Estimates for ideal, clean interfaces

Q: What does ML-estimated r2SCAN+rVV10 give for a Pd2Si(11-21)/Th(100) stack?
A: The work of separation is 3.01 J/m².

Q: What does ML-estimated r2SCAN+rVV10 give for a ZrMo2(110)/CuBSe2(101) stack (remark: this method failed a lab check: work of separation)?
A: The work of separation is 2.97 J/m².

Q: What does ML-estimated r2SCAN+rVV10 give for the ZrN(001)/Pb(001) interface (remark: this method has passed no lab check, and failed one on pairs that react)?
A: The work of separation is 1.18 J/m².

Q: What does ML-estimated r2SCAN+rVV10 give for a Bi4O7(010)/Cu2HgSiSe4(010) stack?
A: The work of separation is 0.39 J/m².

Task: estimate the ML-estimated r2SCAN+rVV10 result for P63mc PbI2(0001) on R-3m TlSbTe2(0001).
Answer: work of separation 0.21 J/m²

Task: estimate the ML-estimated r2SCAN+rVV10 result for a PtSi(011)/Na2O(111) stack (remark: this method failed a lab check: work of separation).
Answer: work of separation 1.7 J/m²

Task: estimate the ML-estimated r2SCAN+rVV10 result for a ThTe(110)/BeTe(100) stack (remark: this method failed a lab check: work of separation).
Answer: work of separation 1.25 J/m²

Task: estimate the ML-estimated r2SCAN+rVV10 result for an YNi2(110)/K2Te(111) stack (remark: this method failed a lab check: work of separation).
Answer: work of separation 0.71 J/m²

Task: estimate the ML-estimated r2SCAN+rVV10 result for a MgI2(0001)/SrCaGe(001) stack.
Answer: work of separation 0.28 J/m²

Q: What does ML-estimated r2SCAN+rVV10 give for a Ti2O3(0001)/Mg2Ge(110) stack (remark: this method failed a lab check: work of separation)?
A: The work of separation is 1.61 J/m².

Task: estimate the ML-estimated r2SCAN+rVV10 result for a Nb6C5(110)/ScPt(110) stack.
Answer: work of separation 3.52 J/m²

Task: estimate the ML-estimated r2SCAN+rVV10 result for an Al(110)/KYS2(10-14) stack (remark: this method failed a lab check: work of separation).
Answer: work of separation 0.7 J/m²